At the ML-DFT-r2SCAN level, a WPt/Al₂O₃ stack (remark: a learned potential made the glass; this method failed a lab check) shows an effective work function of the metal on the dielectric of 4.7 eV.

At the ML-DFT-r2SCAN level, a Ru₃V/HfO₂ stack, with 4.5 interfacial O atoms per nm² (remark: a learned potential made the glass; this method failed a lab check) shows an effective work function of the metal on the dielectric of 4.6 eV.

At the ML-DFT-r2SCAN level, BiNi on amorphous ZrO2 (remark: a learned potential made the glass; this method failed a lab check) shows an effective work function of the metal on the dielectric of 4.4 eV.

According to ML-DFT-r2SCAN, an Ir₃Al/Al₂O₃ stack (remark: a learned potential made the glass; this method failed a lab check) has an effective work function of the metal on the dielectric of 4.6 eV.